Machine-learning estimates, not calculations

Formula & Space group & System & Method & Remark & Result \\
\hline
diamond cubic Si & - & Cu_i-Na_i pair & ML-predicted HSE06 & shallow levels aren't counted & distance of the +1/0 level below the conduction band 0.19 eV \\
3C-SiC & - & O_C substitutional defect next to one In atom in place of a host C atom & ML-predicted HSE06 & - & complex binding energy, In_C(-1) + O_C(+2) → In_C–O_C(+1) 1.6 eV \\
monoclinic HfO2 & - & Ta_Hf substitutional defect next to one Cu atom in place of a host Hf atom & ML-HSE06 & shallow levels aren't counted & charge transition level (0/-1) below the conduction band minimum 3.96 eV \\
wurtzite GaN & P63mc & Be atom at an interstitial site next to an extra, interstitial H atom & ML-estimated HSE06 & shallow levels aren't counted & ε(+3/+1) above the valence band maximum 1.44 eV \\
Al2O3 & - & Nb_Al–V_Al pair, q = -1, corundum & estimated HSE06 & - & migration barrier 2.74 eV \\